1. interface of In0.0625Ga0.9375P0.1875Sb0.8125 with CdSe (substrate: GaSb(110)): ML-HSE06 + spin-orbit coupling (remark: this method failed a lab check) valence band offset Ev(In0.0625Ga0.9375P0.1875Sb0.8125) − Ev(CdSe) 1.40 eV
2. In0.1875Al0.8125Sb/In0.75Ga0.25As0.4375Sb0.5625 on InP0.5Sb0.5(110): ML-HSE06 + spin-orbit coupling (remark: this method failed a lab check) valence band offset Ev(In0.1875Al0.8125Sb) − Ev(In0.75Ga0.25As0.4375Sb0.5625) -0.13 eV